# Predictions of a model fitted to DFT for materials that may not exist

With ML-DFT (r2SCAN), we obtain for Al₃Ru/HfO₂ (remark: a learned potential made the glass; this method failed a lab check) an effective work function of 3.5 eV.
Calculations on crystalline HfTaC2 on amorphous ZrO2 with ML-DFT (r2SCAN) (remark: a learned potential made the glass; this method failed a lab check) yield an effective work function of 3.8 eV.
With ML-DFT (r2SCAN), we obtain for RhIn on amorphous ZrO2 (remark: a learned potential made the glass; this method failed a lab check) an effective work function of 4.1 eV.
Calculations on crystalline SbN/ZrO₂ with ML-DFT (r2SCAN) (remark: a learned potential made the glass; this method failed a lab check) yield an effective work function of 4.2 eV.
Calculations on largely disordered NiPb on amorphous HfO2 with 2 O/nm² between them with ML-DFT (r2SCAN) (remark: a learned potential made the glass; this method failed a lab check) yield an effective work function of 4.5 eV.
Calculations on crystalline W3Pt on amorphous Al2O3 with 7 O/nm² between them with ML-DFT (r2SCAN) (remark: a learned potential made the glass; this method failed a lab check) yield an effective work function of 5.2 eV.
With ML-DFT (r2SCAN), we obtain for Os on amorphous ZrO2 with 4.5 O/nm² between them (remark: a learned potential made the glass; this method failed a lab check) an effective work function of 4.9 eV.
Calculations on Ir3Mo on amorphous ZrO2 with ML-DFT (r2SCAN) (remark: a learned potential made the glass; this method failed a lab check) yield an effective work function of 4.6 eV.
Calculations on Sc3Be on amorphous Al2O3 with ML-DFT (r2SCAN) (remark: a learned potential made the glass; this method failed a lab check) yield an effective work function of 3.5 eV.
With ML-DFT (r2SCAN), we obtain for crystalline Cu/ZrO₂, interfacial oxygen 2 nm⁻² (remark: a learned potential made the glass; this method failed a lab check) an effective work function of 4.8 eV.
Calculations on BiRu/SiO₂ with ML-DFT (r2SCAN) (remark: a learned potential made the glass; this method failed a lab check) yield an effective work function of 3.9 eV.
With ML-DFT (r2SCAN), we obtain for crystalline Mo₃AlN₄/HfO₂ (remark: a learned potential made the glass; this method failed a lab check) an effective work function of 3.8 eV.
With ML-DFT (r2SCAN), we obtain for crystalline PtRu on amorphous ZrO2 (remark: a learned potential made the glass; this method failed a lab check) an effective work function of 4.9 eV.
Calculations on TaMg/HfO₂ with ML-DFT (r2SCAN) (remark: a learned potential made the glass; this method failed a lab check) yield an effective work function of 3.3 eV.
Calculations on InW/ZrO₂, interfacial oxygen 7 nm⁻² with ML-DFT (r2SCAN) (remark: a learned potential made the glass; this method failed a lab check) yield an effective work function of 4.5 eV.
With ML-DFT (r2SCAN), we obtain for crystalline Ta₃WC₄/HfO₂, interfacial oxygen 2 nm⁻² (remark: a learned potential made the glass; this method failed a lab check) an effective work function of 4.7 eV.
With ML-DFT (r2SCAN), we obtain for crystalline IrLuN2 on amorphous HfSiO4 (remark: a learned potential made the glass; this method failed a lab check) an effective work function of 4.5 eV.
With ML-DFT (r2SCAN), we obtain for Hf₃Sb/Al₂O₃ (remark: a learned potential made the glass; this method failed a lab check) an effective work function of 3.7 eV.
With ML-DFT (r2SCAN), we obtain for La₃Al/ZrO₂ (remark: a learned potential made the glass; this method failed a lab check) an effective work function of 3.6 eV.
With ML-DFT (r2SCAN), we obtain for largely disordered Y/ZrO₂ (remark: a learned potential made the glass; this method failed a lab check) an effective work function of 3.5 eV.
Calculations on Ti₃Mg/HfSiO₄ with ML-DFT (r2SCAN) (remark: a learned potential made the glass; this method failed a lab check) yield an effective work function of 3.7 eV.
With ML-DFT (r2SCAN), we obtain for Ba₃Mo/SiO₂ (remark: a learned potential made the glass; this method failed a lab check) an effective work function of 2.8 eV.
Calculations on Pt3Ag on amorphous HfO2 with ML-DFT (r2SCAN) (remark: a learned potential made the glass; this method failed a lab check) yield an effective work function of 4.7 eV.
Calculations on crystalline Hf₃YC₄/HfO₂, interfacial oxygen 2 nm⁻² with ML-DFT (r2SCAN) (remark: a learned potential made the glass; this method failed a lab check) yield an effective work function of 3.4 eV.